Surrogate-model predictions (not simulated directly)

We ran ML-r2SCAN meta-GGA on Al2K2S7 (C2/c) and found that its high-frequency dielectric constant ε_∞ is 3.81.

We ran ML-r2SCAN meta-GGA on HfAlBO5 (P-1) and found that its clamped-ion permittivity ε_∞ computed with the r2SCAN functional is 3.68.

When sodium tetrahydroxoborate (P2_12_12_1) is calculated with ML-r2SCAN meta-GGA, the clamped-ion permittivity ε_∞ computed with the r2SCAN functional is 2.26.

When MoNa2Cl6 (P4_2/mnm) is calculated with ML-r2SCAN0, the high-frequency dielectric constant ε_∞ is 3.01.

We ran ML-r2SCAN+U and HSE06 on Tl2VO7B2 (R32) and found that its high-frequency dielectric constant ε_∞ is 3.47.

When W2In2Ti2HfO15 (P-1) is calculated with ML-r2SCAN meta-GGA, the clamped-ion permittivity ε_∞ computed with the r2SCAN functional is 5.37.

When magnesium carbodiimide (P4_12_12) is calculated with ML-r2SCAN meta-GGA, the clamped-ion permittivity ε_∞ computed with the r2SCAN functional is 3.07.

When Nb3Ta3Te2I6Cl8 (P1) is calculated with ML-r2SCAN meta-GGA, the clamped-ion permittivity ε_∞ computed with the r2SCAN functional is 6.25.